A fitted model's guesses for real and hypothetical materials.

[ML-DFT-r2SCAN] hexagonal GdPdBi (space group P-62m): Poisson's ratio = 0.323
[ML-DFT-r2SCAN] PuSiO4 (space group P21/c): Poisson's ratio = 0.307
[ML-r2SCAN+rVV10] tetragonal AsOCl (space group P4/nmm): Poisson's ratio = 0.245
[ML-DFT-r2SCAN] hexagonal In4Bi5Te6As2 (space group P6_3): Poisson's ratio = 0.320